ML-r²SCAN+U+rVV10 predicts that Ca3ZnNi4(SO4)8 [C2/m] has a conduction-band effective mass of 32 m0.